ML estimates for materials that may not exist:

We ran ML-r2SCAN+rVV10 on a learned potential's paths on V<sub>Sn</sub> migration in SrSnS<sub>3</sub> (Cmcm) (ion charge: 2, path: the easiest) and found that its E<sub>m</sub> is 1.2 eV. We ran ML-r²SCAN on zinkosite (ZnSO<sub>4</sub>) and found that its m<sub>e</sub>* is 0.5 m₀. When Al<sub>3</sub>In<sub>2</sub>H<sub>5</sub>Se<sub>10</sub> (Pnma) is calculated with ML-r²SCAN, the low-frequency dielectric constant is 7. When tantalum(110)/rock salt-type hafnium carbide (110) is calculated with ML-r2SCAN+rVV10 (remark: this method failed a lab check), the ideal work of separation (W<sub>sep</sub>) is 5.2 J m⁻². We ran ML-r2SCAN+rVV10 on nickel diantimonide (010)/tungsten carbide (10-10), lattice match 3 (remark: this method failed a lab check) and found that its separation work is 1.9 J m⁻². When copper(001)/zircon-type yttrium orthovanadate (100) is calculated with ML-r2SCAN+rVV10 with HSE06 band edges, the n-type barrier height is 0.3 eV. When iridium(111)/Sn-terminated orthorhombic perovskite-type calcium stannate (010) is calculated with ML-r2SCAN+rVV10 with HSE06 band edges, the n-type barrier height is 1.8 eV. We ran ML-r²SCAN on a trivanadium silicide/4H-SiC(0001) Schottky junction and found that its interface energy is 2.0 J m⁻². When amorphous Si70Ni30 oxynitride with 64% N is calculated with ML-r2SCAN+rVV10 (remark: a learned potential made the glass), the modulus of elasticity is 165 GPa. When Sc2Au4AsP3 (P-4m2) is calculated with ML-r²SCAN, the Drude plasma energy ħΩ_p is 3.6 eV. We ran ML-r²SCAN on AgPdO(PO<sub>4</sub>) (C2/c) and found that its E<sub>f</sub> is -1.2 eV atom⁻¹. When K<sub>2</sub>Mn<sub>3</sub>(SBe<sub>4</sub>)<sub>3</sub>(BeH)<sub>2</sub>·2H<sub>2</sub>O (Cmc2<sub>1</sub>) is calculated with ML-HSE, the predicted bandgap is 0.8 eV. When Ca<sub>23</sub>CrSn<sub>4</sub>O<sub>32</sub> (P2/m) (temperature: 300) is calculated with ML-r²SCAN, the isotope-pure κ<sub>ph</sub> at T = 300 K, averaged over directions (BTE, r2SCAN) is 5 W/mK. We ran ML-r²SCAN on CuMoO<sub>3</sub> (P-62m) and found that its B<sub>0</sub> is 125 GPa. We ran ML-HSE06+SOC on the gallium antimonide/Ga<sub>0.25</sub>Al<sub>0.75</sub>Sb interface grown on In<sub>0.75</sub>Al<sub>0.25</sub>As(001) (remark: this method failed a lab check) and found that its conduction band offset of the second layer with respect to the first layer is 0.1 eV. We ran ML-r²SCAN on the (101) surface of BaMg2F6 (P4/mmm) and found that its VBM depth below vacuum is 8.4 eV. When the Ge<sub>0.84375</sub>Si<sub>0.15625</sub>/Sn<sub>0.03125</sub>Si<sub>0.96875</sub> interface grown on Si<sub>0.25</sub>Ge<sub>0.75</sub>(001) is calculated with ML-HSE06+SOC (remark: this method failed a lab check), the conduction band offset of the second layer with respect to the first layer is -0.7 eV. When Sc<sub>2</sub>W<sub>3</sub>As<sub>4</sub>(102) surface (Pnma) is calculated with ML-r²SCAN, the work function Φ is 4.1 eV. When Ti<sub>6</sub>NbTa<sub>7</sub>Se<sub>26</sub>(10-10) surface (P-3) is calculated with ML-r²SCAN, the work function Φ is 4.9 eV. We ran ML-r2SCAN with HSE06 band edges on a HfIr<sub>3</sub>/6H-SiC(0001) Schottky junction (remark: this method failed a lab check) and found that its n-type barrier height is 1.2 eV. When C2/m As2Te3(201) on P-43m Cu3TaS4(100) is calculated with ML-r2SCAN+rVV10 (remark: this method failed a lab check), the separation work is 0.5 J m⁻². When CoGe<sub>4</sub> (P3<sub>1</sub>21) is calculated with ML-r²SCAN, the predicted bandgap is 0.0 eV. We ran ML-r²SCAN on a MoRh<sub>3</sub>/β-Ga<sub>2</sub>O<sub>3</sub>(001) Schottky junction and found that its interface energy is 2.2 J m⁻². When amorphous Ta–Ge (60 at.% Ta and 40 at.% Ge) is calculated with ML-r2SCAN with HSE06's shift (remark: a learned potential made the glass; this method failed a lab check), the predicted optical band gap (Tauc) is 2.7 eV. We ran ML-r²SCAN on Ti<sub>6</sub>NiC<sub>4</sub> (Cmcm) and found that its predicted bandgap is 0.0 eV. When BaPd(010)/hexagonal gallium nitride (0001)A is calculated with ML-r2SCAN+rVV10 (remark: this method failed a lab check), the separation work is 1.7 J m⁻². We ran ML-r2SCAN+rVV10 on RbFr<sub>2</sub>BS<sub>3</sub> (Pmmn) and found that its E<sub>f</sub> is -1.2 eV atom⁻¹. We ran ML-r²SCAN on amorphous SiO<sub>2</sub>/HfO<sub>2</sub> with a mixed-oxide dipole layer (75% V, 25% Ga) (remark: a learned potential made the glass; this method failed a lab check; the HfO2 is largely crystalline) and found that its gate threshold voltage shift is -0.11 V. We ran ML-r²SCAN on the (11-20) surface of LaMoN3 (R3m) and found that its VBM depth below vacuum is 5.1 eV. We ran ML-r²SCAN on a neutral Zn vacancy in HfZr5Zn4 (P4/mmm) (Zn-rich) and found that its defect formation energy is 1.8 eV. When amorphous Fe<sub>0.5</sub>Pb<sub>0.15</sub>B<sub>0.18</sub>N<sub>0.17</sub> is calculated with ML-r²SCAN (remark: a learned potential made the glass; the modulus is about 15% above a fully relaxed glass's), the modulus of elasticity is 91 GPa. We ran ML-r2SCAN+rVV10 on NbHgTe<sub>4</sub> (Pm) and found that its B<sub>0</sub> is 33 GPa.